About these data: all values are estimated by a machine-learned model of the named method and are neither calculated nor measured. Some random noise has been added.

For the attachment energy (one extra neutral interstitial joining a neutral cluster, positive if bound) of an extra Pt atom between lattice sites bound to the vacancy-centred Mg4V cluster in Si (elemental silicon), surrogate HSE yields 2.6 eV.
Based on surrogate r²SCAN, the work of separation for an interface holding S impurities at 5.4e14 cm⁻² between Cr(110) and tetragonal zirconia-type HfO2(101) (remark: not checked against measurements) is estimated at 0.1 J m⁻².
For reference, the surrogate HSE binding energy (neutral defects, energy cost of separating the pair) for a pair made of N replacing As and the Hf interstitial (N_{As}–Hf_{i}) in zinc blende GaAs is about 1.3 eV.
Method: surrogate r²SCAN+rVV10; property: work of adhesion (energy per area to part the interface into relaxed surfaces, leaving the impurity where the energy is lower); structure: the interface between Cr(110) and Ta2C(01-11) containing Cl at a dose of 1.0e15 cm^-2 (remark: this method has passed no lab check, and failed one on pairs that react); value: 1.0 J m⁻².
The predicted complex binding energy (positive if bound) for neutral pair from neutral constituents for nickel in an interstitial position complexed with tantalum in an interstitial position in diamond-cubic Ge, using surrogate HSE, is 1.02 eV.
